Rough figures, taken from calculations and perturbed at random

* monoclinic hafnium(IV) oxide, Mg_Hf–Y_Hf complex: approximate HSE06 (remark: the host may rearrange around Mg_Hf–Y_Hf(+1)) ε(+/0) − Ev 0.62 eV